At the ML-r²SCAN level, BaAl9Re4O22 in I4_1/a shows an energy of formation of -2.72 eV/atom. According to ML-r²SCAN, LaV6Ga6 in Cmmm has an energy of formation of -0.33 eV/atom. At the ML-r²SCAN level, Ca2ScPt2 in C2/c shows an energy of formation of -1.00 eV/atom. At the ML-r²SCAN level, MgBe2Al6Ge3N12 in P1 shows an energy of formation of -1.15 eV/atom. According to ML-r²SCAN, ZrPdAu4 in C2/m has an energy of formation of -0.44 eV/atom. At the ML-r2SCAN+rVV10 level, bismuth monoselenide (BiSe) in Cmcm shows an energy of formation of -0.23 eV/atom. According to ML-r2SCAN+rVV10, C10H12CdN10O4S2 in P2_1/c has an energy of formation of -0.19 eV/atom. At the ML-HSE06 level, BaMnSc2S5 in P2_1/m shows an energy of formation of -1.99 eV/atom.